# A fitted model's guesses for possibly hypothetical materials

| Compound | Theory | Remark | Formation energy E_f [eV per atom] |
|---|---|---|---|
| amorphous Nb53Sr31Cu16 at 1.827 g/cm³ | ML-r²SCAN+rVV10 | a learned potential made the glass | 0.4 |
| amorphous hafnium zirconium tantalum oxide (Hf₀.₃₅Zr₀.₃₄Ta₀.₃₁O₂.₁₅₅) | ML-r²SCAN+rVV10 | a learned potential made the glass | -3.5 |
| a-SiBZrON (29.2 at.% Si, 6.3 at.% B, 3.9 at.% Zr, 30.3 at.% O and 30.3 at.% N) | ML-r²SCAN+rVV10 | a learned potential made the glass | -1.9 |
| a-Se-Si-P-As (25 at.% Si, 11 at.% P and 8 at.% As, balance Se) | ML-r²SCAN+rVV10 | a learned potential made the glass | -0.3 |